| compound | space group | functional | work function [eV] |
|---|---|---|---|
| orthorhombic MoBeAl(130) surface | Fdd2 | ML-PBEsol | 4.5 |